# A fitted model's guesses for known or invented materials (not calculations)

Crystal  Theory  Remark  Work of separation per unit area [J m-2]
pyrochlore La$_2$Zr$_2$O$_7$ (110)/rhombohedral Y$_6$WO$_{12}$ (10-11) stack, coincidence cell 3  ML-r²SCAN+rVV10  this method failed a lab check  1.72
ε-GaSe (0001)/cubic BaSnO$_3$ (110) stack, coincidence cell 4  ML-r²SCAN+rVV10  this method failed a lab check  0.28
hexagonal Ti$_3$Se$_4$ (10-10)/cubic C (110) stack  ML-r²SCAN+rVV10  this method failed a lab check  2.18
Fd-3m Si(110) on Fm-3m PbSe(110)  ML-r²SCAN+rVV10  this method failed a lab check  1.30
cubic BaZrO$_3$ (110)/cubic PbSe (110) stack, coincidence cell 3  ML-r²SCAN+rVV10  this method failed a lab check  0.92
Pm-3m HoTl(110) on Pnma Ca3AsN(110)  ML-r²SCAN+rVV10  this method failed a lab check  1.22
cubic NdSe (100)/orthorhombic Ta$_3$N$_5$ (001) stack  ML-r²SCAN+rVV10  this method failed a lab check  1.78
orthorhombic RuB$_2$ (110)/orthorhombic ZnGeN$_2$ (010) stack  ML-r²SCAN+rVV10  this method failed a lab check  2.41
tetragonal SrGa$_4$ (112)/orthorhombic Na$_2$PtO$_2$ (001) stack  ML-r²SCAN+rVV10  this method failed a lab check  0.68
monoclinic CuAl (10-1)/orthorhombic SiS$_2$ (110) stack  ML-r²SCAN+rVV10  this method failed a lab check  0.31
hexagonal WC (10-10)/rhombohedral AlF$_3$ (01-12) stack  ML-r²SCAN+rVV10  this method failed a lab check  0.33
Fm-3m AgCl(100) on Pa-3 PtV2(100)  ML-r²SCAN+rVV10  this method failed a lab check  2.28